Surrogate-model predictions

When Pm-3n Mo3Ga(111) on Fm-3m Li2Te(111) is calculated with surrogate r2SCAN+rVV10 (remark: this method failed a lab check: work of separation), the work of separation is 1.38 J/m².
When Fe(111) on an Al(100) substrate is calculated with surrogate r2SCAN+rVV10, the work of separation is 3.98 J/m².
When I4/mmm In(001) on Pm-3m Sr3BiN(100) is calculated with surrogate r2SCAN+rVV10 (remark: this method failed a lab check: work of separation), the work of separation is 1.13 J/m².
When Al(100) on a BaSe(100) substrate is calculated with surrogate r2SCAN+rVV10 (remark: this method failed a lab check: work of separation), the work of separation is 0.51 J/m².
When CoSi2(111) on a Re(10-11) substrate is calculated with surrogate r2SCAN+rVV10, the work of separation is 4.7 J/m².
We ran surrogate r2SCAN+rVV10 on In(001) on a LaPb3(100) substrate and found that its work of separation is 1.3 J/m².
We ran surrogate r2SCAN+rVV10 on Pd(100) on a CuAl2(101) substrate and found that its work of separation is 4.37 J/m².
When Cmcm ZrSi2(001) on Pnma Ba3GeO(010) is calculated with surrogate r2SCAN+rVV10 (remark: this method failed a lab check: work of separation), the work of separation is 1.15 J/m².
When V2AlC(0001) on an Ag3Sn(100) substrate is calculated with surrogate r2SCAN+rVV10, the work of separation is 3.5 J/m².
We ran surrogate r2SCAN+rVV10 on P42/mnm ZnF2(100) on R-3c TeO3(01-12) and found that its work of separation is 1.57 J/m².
When Ag(111) deposited on fluorite-type CeO2(110) is calculated with surrogate r2SCAN+rVV10 (remark: this method failed a lab check: a work of adhesion's change between two substrates), the work of separation is 0.85 J/m².
When I4/mcm Zr2Si(211) on I4/mmm ZrH2(101) is calculated with surrogate r2SCAN+rVV10, the work of separation is 2.52 J/m².